Compound; Symmetry; System; Theory; Remark; VBM depth below vacuum [eV]
monoclinic strontium metasilicate; C2/c; (110) face, from the bulk band edges; ML-HSE06; -; 7.37
triclinic La₂Te₄SO₁₄; P1̄; (010) face, from the bulk band edges; ML-r2SCAN; -; 6.91
Mg2CaC6O6N6; R-3; (01-12) surface, from the bulk band edges; ML-HSE06; -; 8.11
CdO; Fm-3m; (311) surface, from the bulk band edges; ML-r2SCAN; -; 5.35
rhombohedral MgGa₂SiN₄; R3c; (101̄4) face, from the bulk band edges; ML-HSE06; -; 6.04
orthorhombic cesium gold niobium sulfide (Cs₂AuNbS₄); Fddd; (131) face, from the bulk band edges; ML-r2SCAN; -; 4.91
MnHfSb2O8; Cmmm; (130) surface, from the bulk band edges; ML-HSE06; -; 6.32
monoclinic Al₂S₂Se; P2; (010) face, from the bulk band edges; ML-HSE06; -; 6.83
SrAcMgAsO6; P4/nmm; (201) surface, from the bulk band edges; ML-HSE06; -; 6.41
monoclinic As₂TeS₂; C2/m; (201) face, from the bulk band edges; ML-r²SCAN+rVV10; -; 5.34
Bi2Nb4O13; C2; (100) surface, from the bulk band edges; ML-HSE06; -; 7.52
monoclinic Ge₂PtSi₂O₇; C2/c; (101) face, from the bulk band edges; ML-HSE06; -; 7.05
cubic Mg-Zr-Ir-In compound MgZrIrIn; F4̄3m; (111) face, from the bulk band edges; ML-HSE06; -; 3.69
orthorhombic barium sulphide; Cmcm; (131) face, from the bulk band edges; ML-r²SCAN+rVV10; -; 4.31
La2Te3; P21/m; (10-1) surface, from the bulk band edges; ML-r²SCAN+rVV10; -; 4.98
AgHgPO4; Cmcm; (100) surface, from the bulk band edges; ML-HSE06; -; 7.27
MnOS; P213; (210) surface, from the bulk band edges; ML-HSE06; -; 6.22
orthorhombic calcium copper oxide (CaCuO₂); Cmcm; (111) face, from the bulk band edges; ML-r2SCAN; -; 4.45
orthorhombic HgSb₂O₆; Pbcn; (001) face, from the bulk band edges; ML-r2SCAN; -; 7.79
rhombohedral Ra₆SrHf(BO₃)₆; R3̄; (112̄0) face, from the bulk band edges; ML-HSE06; -; 4.54
rhombohedral FrSbF₆; R3̄; (112̄6) face, from the bulk band edges; ML-r2SCAN; -; 9.94
monoclinic RbSmP₄O₁₂; C2/c; (110) face, from the bulk band edges; ML-r2SCAN; 4f levels left out; 7.34
triclinic zinc vanadium oxide (ZnV₃O₈); P1̄; (010) face, from the bulk band edges; ML-r2SCAN; -; 6.38
cubic lead magnesium oxide (PbMg₂O₄); Fd3̄m; (411) face, from the bulk band edges; ML-r2SCAN; -; 6.60
trigonal strontium zinc niobate; P3̄m1; (011̄2) face, from the bulk band edges; ML-r2SCAN; -; 5.95
orthorhombic silicon dioxide; Cmce; (130) face, from the bulk band edges; ML-r²SCAN+rVV10; -; 8.86
Sr10Ni5O19; C2/m; (31-1) surface, from the bulk band edges; ML-r2SCAN; -; 4.16
cubic potassium magnesium trifluoride; Pm3̄m; (210) face, from the bulk band edges; ML-HSE06; -; 8.84
monoclinic sodium chromium uranium sulfide (Na₂Cr₂US₆); C2/m; (100) face, from the bulk band edges; ML-HSE06; -; 4.90
tetragonal zirconium copper oxide (ZrCuO₃); P4mm; (210) face, from the bulk band edges; ML-r2SCAN; -; 5.73
NiV4O11; P21/c; (100) surface, from the bulk band edges; ML-r²SCAN+U; -; 8.77
tetragonal K₄Re₂OCl₁₀; I4/mmm; (301) face, from the bulk band edges; ML-r2SCAN; -; 5.61